Estimated by a model fitted to DFT

{"compound": "P42/mnm TiO2(100) on P-3m1 Ho2O2Se(01-11)", "method": "ML-predicted r2SCAN+rVV10", "W_sep [J m⁻²]": 0.89}
{"compound": "Pnma NiSi(001) on P-6m2 ZrTe(11-20)", "method": "ML-predicted r2SCAN+rVV10", "W_sep [J m⁻²]": 1.94}